triclinic La4As2O9 (space group P1) by ML-r2SCANh (remark: without LO-TO splitting) => highest Γ-point phonon frequency 752 cm^-1
YPaTe4 (space group R-3m) by ML-r2SCANh (remark: without LO-TO splitting) => highest Γ-point phonon frequency 159 cm^-1
monoclinic Zn2Si2As3P (space group C2) by ML-r2SCANh (remark: without LO-TO splitting) => highest Γ-point phonon frequency 457 cm^-1
orthorhombic P4O3S6 (space group Pba2) by ML-r2SCAN meta-GGA (remark: without LO-TO splitting) => highest Γ-point phonon frequency 1078 cm^-1
triclinic CaGeB3RhO9 (space group P-1) by ML-r2SCAN meta-GGA (remark: without LO-TO splitting) => highest Γ-point phonon frequency 1349 cm^-1
SrRhGa (space group P4/nmm) by ML-r2SCAN meta-GGA (remark: without LO-TO splitting) => highest Γ-point phonon frequency 216 cm^-1
CuBe2InSe4 (space group I-42m) by ML-r2SCAN+rVV10 (remark: without LO-TO splitting) => highest Γ-point phonon frequency 500 cm^-1
Zn2MnPd2O8 (space group C2/m) by ML-r2SCAN meta-GGA (remark: without LO-TO splitting) => highest Γ-point phonon frequency 663 cm^-1